According to ML-HSE06 with spin–orbit coupling, the Al0.9375Ga0.0625Sb/InP heterojunction grown on InAs(001) (remark: this method failed a lab check) has a conduction band offset E_c(InP) − E_c(Al0.9375Ga0.0625Sb) of -0.93 eV.